Within ML-r2SCAN+rVV10, the Ta-ended Ta₂AlC (0001)–Os (0001) interface is found to have an interfacial distance of 2.28 angstrom.